compound  symmetry  system  theory  remark  result
zinc selenide (110) covered by thallium  -  -  ML-r2SCAN  -  interface energy 0.2 J/m²
interface of In0.9375Ga0.0625As0.0625P0.9375 with gallium antimonide (substrate: In0.5Ga0.5As(110))  -  -  ML-HSE06 + SOC  this method failed a lab check  hole barrier from the first layer into the second -1.3 eV
c-BN(001) covered by NbSn2  -  -  ML-r2SCAN  -  interface energy 4.4 J/m²
monolayer InSe on Mo(110)  -  -  ML-r²SCAN+rVV10  -  unrelaxed work of separation 4.1 J/m²
Zr4Ge3Si  Pm  (110) surface  an ML model of the study of adsorption in HSE06 (starting from r²SCAN's structures)  -  adsorption energy of OH by HSE06 -1.5 eV
silver chromium titanium sulfide (Ag2Cr2TiS6)  P-31m, no. 162  -  ML-r2SCAN  -  bulk modulus 66 GPa
interface of indium arsenide with AlAs0.25Sb0.75 (substrate: InAs0.8125P0.1875(001))  -  -  ML-HSE06 + SOC  this method failed a lab check  hole barrier from the first layer into the second -0.1 eV
indium titanium oxide (In4TiO8)  C2/m, no. 12  neutral O-site vacancy (V(O)), O-rich  ML-r2SCAN  -  defect formation energy 3.7 eV
zinc manganese tin oxide (Zn2MnSnO6)  P-31c, no. 163  -  ML-r²SCAN+U  -  hole mass 3 m_e
BaC2O2N2  R3c, no. 161  interstitial H atom (H(i)), at the chemical potential limit most favorable to the defect  ML-r²SCAN with HSE06 band edges  further charges may be stable  formation energy with Fermi level in mid gap 1.4 eV
In0.5625Al0.4375P/Hg0.5Zn0.375Mg0.125S on GaAs(001)  -  -  ML-HSE06 + SOC  this method failed a lab check  electron barrier from the first layer into the second -1.0 eV
scandium iron silicide (ScFe10Si2)  Immm, no. 71  (100) face  ML-r2SCAN  -  work function 4.2 eV
CsNbSeBr4  P1, no. 1  -  ML-HSE06+D3  -  energy of formation -1.3 eV per atom
indium sulfide (InS)  Pnnm, no. 58  (011) face, from the bulk band edges  ML-r²SCAN+rVV10  -  ionization potential 5.6 eV
interface of Cd0.5Mg0.5Te with Hg0.5625Mg0.4375Te (substrate: CdTe(001))  -  -  ML-HSE06 + SOC  this method failed a lab check  electron barrier from the first layer into the second -0.8 eV
Nd3AuZn4 intermetallic  P4/mmm, no. 123  -  ML-r2SCAN  -  bulk modulus 67 GPa
amorphous Al0.56Si0.4La0.04O1.7  -  -  an ML model of a learned potential  -  density 2.8 g/cm³
zinc gold indium telluride (Zn2AuInTe4)  Pmn2_1, no. 31  -  ML-r2SCAN  -  mean lattice thermal conductivity with one isotope of each element at 300 K by the Boltzmann equation in r2SCAN 1.1 W/(m K)
gallium selenide monolayer/zirconium ditelluride  -  -  ML-r²SCAN+rVV10  -  unrelaxed work of separation 0.2 J/m²
Ca4La2Nb10SiO22  P4bm, no. 100  neutral O-site vacancy (V(O)), O-rich  ML-r2SCAN  -  defect formation energy 5.6 eV
amorphous Ga54La37Na9 oxide  -  -  ML-r²SCAN+rVV10  a learned potential made the glass  Young's modulus 82 GPa
Mg2RhIrAg2 intermetallic  P4_2/nnm, no. 134  (100) face  ML-LDA  -  work function 4.3 eV
amorphous Ga0.25Sb0.38Te0.17S0.2  -  -  ML-r²SCAN+rVV10  a learned potential made the glass  Young's modulus 34 GPa
cubic zirconium nitride (100) deposited on trigonal zirconium disulfide (0001)  -  -  ML-r²SCAN+rVV10 with HSE06 band edges  this method failed a lab check  electron barrier 0.2 eV
Ge5S6  F-43m, no. 216  -  ML-HSE06 + SOC  -  hole mass 1.2 m_e
Tl2ZrTeO6  R3, no. 146  native O interstitial (O(i)), at the chemical potential limit most favorable to the defect  ML-r²SCAN with HSE06 band edges  further charges may be stable  formation energy with Fermi level in mid gap 1.3 eV
AgIn(PO4)F  C2/c, no. 15  -  ML-r2SCAN  -  energy of formation -2.0 eV per atom
CsSBi  P63mc  (10-10) surface  ML-r2SCAN  -  surface energy 0.2 J/m²
Rb16HgGe3Te20  C2/c, no. 15  -  ML-r²SCAN+rVV10  -  energy of formation -0.9 eV per atom
Fe8O10Cl3  P321, no. 150  -  ML-HSE06  -  predicted band gap 2.1 eV
CPOF7  P21/c  -  ML-HSE06  -  predicted band gap 9.3 eV
tin monoxide monolayer/palladium(100)  -  -  ML-r²SCAN+rVV10 with HSE06 band edges  this method failed a lab check  electron barrier 2.1 eV